Machine-learning estimates, not calculations

When the (Co$_{i}$–Ta$_{Ga}$) defect complex in GaN is calculated with ML-estimated HSE06 (remark: shallow levels aren't counted), the transition level ε(4+/3+) measured from the VBM is 0.59 eV.
When the (V$_{Hf}$–Se$_{O}$) defect complex in baddeleyite-type HfO$_2$ is calculated with ML-HSE06, the pair binding energy for n-type limit, E$_F$ = E$_c$ (positive = bound) is 1.85 eV.
We ran estimated HSE06 on Bi on Si's site next to Pd on Si's site in 4H-SiC (P63mc) (remark: shallow levels aren't counted) and found that its transition level ε(+/0) measured from the VBM is 0.74 eV.
When Al on O's site next to Be on Al's site in alpha-Al2O3 (R-3c) is calculated with surrogate HSE06 (remark: shallow levels aren't counted), the transition level ε(0/-) measured from the VBM is 5.24 eV.
When the (F$_{i}$–N$_{O}$) defect complex in beta-Ga$_2$O$_3$ (C2/m, No. 12) is calculated with ML-HSE06 (remark: shallow levels aren't counted), the transition level ε(0/-) measured from the VBM is 2.58 eV.
When Ge on Zr's site next to La on Hf's site in HfZrO4 (Pc) (an ordered alloy) is calculated with estimated HSE06 (remark: shallow levels aren't counted), the transition level ε(+/0) measured from the VBM is 0.67 eV.
We ran estimated HSE06 on Co on Si's site next to In on Si's site in diamond cubic Si (Fd-3m) and found that its pair binding energy for n-type limit, E$_F$ = E$_c$ (positive = bound) is 0.08 eV.
When P on Si's site next to Si on O's site in α-quartz SiO2 (P3221) is calculated with surrogate HSE06, the pair binding energy for (P$_{Si}$–Si$_{O}$)$^{-}$ from P$_{Si}^{+}$ + Si$_{O}^{2-}$ (positive = bound) is 4.03 eV.
When the (Cu$_{i}$–Sr$_{Zr}$) defect complex in monoclinic ZrO$_2$ is calculated with surrogate HSE06 (remark: shallow levels aren't counted), the transition level ε(+/0) measured from the VBM is 0.97 eV.
When the (Nb$_{Si}$–N$_{Si}$) defect complex in β-Si$_3$N$_4$ is calculated with ML-estimated HSE06 (remark: shallow levels aren't counted), the transition level ε(0/-) measured from the VBM is 3.14 eV.
We ran surrogate HSE06 on the (Co$_{i}$–Sb$_{Ti}$) defect complex in rutile (TiO$_2$) and found that its pair binding energy for (Sb$_{Ti}$–Co$_{i}$)$^{0}$ from Sb$_{Ti}^{0}$ + Co$_{i}^{0}$ (positive = bound) is 0.11 eV.
We ran estimated HSE06 on the (N$_{i}$–N$_{C}$) defect complex in cubic diamond (C) and found that its pair binding energy for E$_F$ = E$_v$ + E$_g$/2 (positive = bound) is 3.45 eV.
We ran estimated HSE06 on a pair made of Ba on the Zn site and K on the Zn site in ZnO and found that its pair binding energy for (Ba$_{Zn}$–K$_{Zn}$)$^{+}$ from Ba$_{Zn}^{0}$ + K$_{Zn}^{+}$ (positive = bound) is 0.51 eV.
When the (Cr$_{i}$–Ca$_{B}$) defect complex in h-BN (P6$_3$/mmc, No. 194) is calculated with surrogate HSE06, the pair binding energy for neutral defects (positive = bound) is 4.27 eV.
We ran ML-estimated HSE06 on Ga on Al's site next to interstitial K in wurtzite AlN (P63mc) (remark: shallow levels aren't counted) and found that its transition level ε(+/-) measured down from the CBM is 0.4 eV.